Surrogate-model predictions

Task: estimate the surrogate r2SCAN+rVV10 result for hexagonal Tb(101̄1)/cubic SrF₂(111) (remark: this method failed a lab check: work of separation).
Answer: W_sep 0.58 J/m^2